| crystal | space group | system | theory | remark | result |
|---|---|---|---|---|---|
| amorphous (In2O3)0.399(SnO2)0.378(ZrO2)0.112(WO3)0.112 | - | - | ML-r²SCAN+rVV10 | a learned potential made the glass | density (d) 6.72 g cm⁻³ |
| rhombohedral C7N2Zr9 | R3m, no. 160 | - | ML-r2SCAN | - | resistivity ρ at 300 K 22.0 μΩ-cm |
| orthorhombic BiSc2Te | Pbcm, no. 57 | - | ML-r2SCAN | without LO-TO splitting | ω_max(Γ) 225 cm⁻¹ |
| (0001)-oriented rhombohedral B6DyNi12 surface | R-3m, no. 166 | - | ML-r2SCAN | - | electron work function 4.18 eV |
| amorphous Hf0.81La0.19O1.054N0.567 | - | - | ML-r²SCAN with HSE06's shift | a learned potential made the glass; this method failed a lab check | estimated Tauc band gap 3.51 eV |
| Zn3HgO4 | Pmmn | (011) surface | ML-r²SCAN+rVV10 | - | valence band maximum below the vacuum level 5.93 eV |
| orthorhombic Ag12Ba6In8La9P12 | Immm, no. 71 | - | ML-r2SCAN | - | compression modulus 62 GPa |
| amorphous (Bi2O3)0.481(PbO)0.519 | - | - | ML-r2SCAN | a learned potential made the glass | dielectric constant κ (static) 22.0 |
| (101)-oriented orthorhombic CsNaSO4·2H2O surface | P212121, no. 19 | from the bulk band edges | ML-r2SCAN | - | valence band maximum below the vacuum level 6.32 eV |
| hexagonal N2NaTa | P-62m, no. 189 | - | ML-HSE06 | - | electronic part of the relative permittivity (εel) 6.87 |
| Hf3Rh5 contact on Si(100), with Sb segregation | - | - | ML-r²SCAN with HSE06 band edges | this method failed a lab check | Schottky barrier height for electrons 0.47 eV |
| 1L PdSe2 contacted by Re(10-10) | - | - | ML-r²SCAN+rVV10 with HSE06 band edges | this method failed a lab check | Schottky barrier height for electrons 1.26 eV |
| amorphous Sn55Mn19Ge26 | - | - | ML-r²SCAN+rVV10 | a learned potential made the glass | elastic modulus 52.2 GPa |
| tetragonal As4Mg | P41212, no. 92 | - | ML-HSEsol | - | formation enthalpy -0.29 eV per atom |
| amorphous Ge49Si13Se6S32 | - | - | ML-r²SCAN+D3 | a learned potential made the glass | estimated gap without tail states 1.44 eV |
| tetragonal BaIn4Sr3 | P4/mmm, no. 123 | - | ML-r2SCAN | - | shear modulus of elasticity 18.0 GPa |
| rhombohedral BaHf4S8 | R-3m, no. 166 | - | ML-r²SCAN+rVV10 | - | shear modulus of elasticity 28.2 GPa |
| orthorhombic SnY6Zn2 | Immm, no. 71 | - | ML-r2SCAN | - | shear modulus of elasticity 32.3 GPa |
| amorphous (SiO2)0.597(MgO)0.293(Ta2O5)0.047(TiO2)0.063 | - | - | ML-r2SCAN | a learned potential made the glass | per-atom formation energy -2.93 eV per atom |
| WS2(0001) [P63/mmc] with a CaCd2P2(0001) [P-3m1] overlayer | - | - | ML-r²SCAN+rVV10 | this method failed a lab check | work of separation 0.43 J/m² |
| amorphous (ZrO2)0.667(Y2O3)0.149(SiO2)0.184 | - | - | ML-r2SCAN | a learned potential made the glass | dielectric constant κ (static) 18.8 |
| amorphous (TiO2)0.543(HfO2)0.394(Bi2O3)0.064 | - | - | ML-r²SCAN+rVV10 | a learned potential made the glass | density (d) 6.78 g cm⁻³ |
| monoclinic Ac2Ba2O5 | P21/c, no. 14 | - | ML-r2SCAN | - | electron effective mass m* 0.58 m₀ |
| (112)-oriented tetragonal LaO4Pt2 surface | P42/mmc, no. 131 | - | ML-r2SCAN | - | surface energy γ 1.01 J/m² |
| (0001)-oriented trigonal GeN2Na2 surface | P-3m1, no. 164 | from the bulk band edges | ML-HSE06 | - | valence band maximum below the vacuum level 2.43 eV |
| amorphous W54B40N6 | - | - | ML-r2SCAN | a learned potential made the glass | energy of formation ΔEf 0.03 eV per atom |
| SrZrO3(110) [Pm-3m] with a RbCaF3(110) [Pm-3m] overlayer, coincidence cell 2 | - | - | ML-r²SCAN+rVV10 | this method failed a lab check | work of separation 1.98 J/m² |
| YSn3 contact on BeTe(110) | - | - | ML-r²SCAN with HSE06 band edges | this method failed a lab check | Schottky barrier height for electrons 1.68 eV |
| crystalline HfZrN2 on amorphous HfSiO4 | - | - | ML-r2SCAN | a learned potential made the glass; this method failed a lab check | metal gate effective work function 4.71 eV |
| Ag2SeO4(011) [Fddd] with a TaP(101) [I41md] overlayer | - | - | ML-r²SCAN+rVV10 | this method failed a lab check | work of separation 2.95 J/m² |
| amorphous Si0.75Y0.25O0.977N0.599 | - | - | an ML model of a learned potential | - | mass per unit volume 3.37 g cm⁻³ |
| ScInGa2O6 | R3 | interstitial H | an ML model of the study of a defect (r²SCAN, against HSE06's band edges) | further charges may be stable | defect formation energy at mid-gap under the most favorable growth conditions 0.25 eV |